# Estimates from a network trained on simulations (not simulated directly)

amorphous S₀.₅₆Se₀.₂₃Si₀.₁₁Ge₀.₁ / an ML model of a learned potential / density (d): 2.5 g/cc
amorphous Si₀.₆₂Y₀.₂₇Ti₀.₁₁Ox / an ML model of a learned potential / density (d): 3.1 g/cc
amorphous Si₀.₉Sc₀.₁Ox / an ML model of a learned potential / density (d): 2.3 g/cc
amorphous Ta₀.₃₁Si₀.₃Y₀.₂₇Al₀.₁₂Ox / an ML model of a learned potential / density (d): 5.0 g/cc
amorphous As30Ge6Se64 / an ML model of a learned potential / density (d): 4.2 g/cc
amorphous Si₀.₇₉Al₀.₁₄Y₀.₀₇Ox / an ML model of a learned potential / density (d): 2.4 g/cc
amorphous Ge22Ga22Si8Se48 / an ML model of a learned potential / density (d): 4.5 g/cc
amorphous Si53Mg42Ta5 oxide / an ML model of a learned potential / density (d): 2.9 g/cc
amorphous aluminum silicon yttrium titanium oxynitride (Al₀.₄₉Si₀.₃₄Y₀.₁₃Ti₀.₀₄O₀.₉₁₇N₀.₅₁₆) / an ML model of a learned potential / density (d): 3.3 g/cc
amorphous Al40Sc35Si25 oxide / an ML model of a learned potential / density (d): 3.0 g/cc
amorphous S₀.₆₂As₀.₂₄Ge₀.₁₄ / an ML model of a learned potential / density (d): 2.7 g/cc
amorphous Si₀.₅₅S₀.₂₇Ga₀.₁₅Te₀.₀₃ / an ML model of a learned potential / density (d): 3.3 g/cc
amorphous Si₀.₅₈Ge₀.₄₂ / an ML model of a learned potential / density (d): 4.2 g/cc
amorphous silicon strontium scandium oxynitride (Si₀.₇₈Sr₀.₁₈Sc₀.₀₄O₁.₀₉₆N₀.₄₇) / an ML model of a learned potential / density (d): 3.0 g/cc
amorphous S₀.₅₅Ga₀.₄₅ / an ML model of a learned potential / density (d): 3.5 g/cc
amorphous Se₀.₆₁As₀.₂₇Ge₀.₁₂ / an ML model of a learned potential / density (d): 4.1 g/cc
amorphous As29Se19Al20Te32 / an ML model of a learned potential / density (d): 4.6 g/cc
amorphous Te₀.₃₉Se₀.₃₁Ge₀.₁₈S₀.₁₂ / an ML model of a learned potential / density (d): 4.5 g/cc
amorphous S27As12Se61 / an ML model of a learned potential / density (d): 3.6 g/cc
amorphous Ge24As41Se35 / an ML model of a learned potential / density (d): 4.4 g/cc
amorphous silicon strontium tantalum oxynitride (Si₀.₈₁Sr₀.₁₅Ta₀.₀₄O₁.₃₈₃N₀.₃₂₄) / an ML model of a learned potential / density (d): 3.0 g/cc
amorphous silicon magnesium scandium oxynitride (Si₀.₅₅Mg₀.₃₆Sc₀.₀₉O₁.₁₂₁N₀.₃₁₆) / an ML model of a learned potential / density (d): 2.8 g/cc
amorphous Ga13S7Te80 / an ML model of a learned potential / density (d): 5.5 g/cc
amorphous aluminum silicon oxynitride (Al₀.₈₄Si₀.₁₆O₀.₈₉₁N₀.₄₅₉) / an ML model of a learned potential / density (d): 3.0 g/cc